* RbSb2 in C2/m, #12, Se substitutional on Sb (Se_Sb): ML-r²SCAN+rVV10 with HSE06 band edges (remark: further charges may be stable) (0/1−) level relative to the valence band maximum 0.3 eV
* Li2O2 in P-62m, #189, Br substitutional on O (Br_O): ML-r²SCAN with HSE06 band edges (remark: further charges may be stable) (0/1−) level relative to the valence band maximum 2.0 eV
* PbY2S4 in Cmcm, S vacancy: ML-r²SCAN with HSE06 band edges (remark: further charges may be stable) (0/1−) level relative to the valence band maximum 2.3 eV
* Al17O21N3 in P1, #1, C substitutional on N (C_N): ML-HSE06 (remark: further charges may be stable) (0/1−) level relative to the valence band maximum 2.9 eV